Surrogate-model predictions

Task: estimate the ML-predicted r²SCAN+rVV10 result for cubic CoSi2 (111) on top of tetragonal CuAu (001).
Answer: W_sep 3.25 J/m2

Task: estimate the ML-predicted r²SCAN+rVV10 result for cubic NiAl (110) on top of orthorhombic BaCu2Se2 (101) (remark: this method failed a lab check: work of separation).
Answer: W_sep 1.53 J/m2

Q: What does ML-predicted r²SCAN+rVV10 give for hexagonal PbI2 (0001) on top of tetragonal BaWO4 (001)?
A: The W_sep is 0.26 J/m2.

Q: What does ML-predicted r²SCAN+rVV10 give for cubic HfW2 (110) on top of rhombohedral LiPb (11-20)?
A: The W_sep is 2.41 J/m2.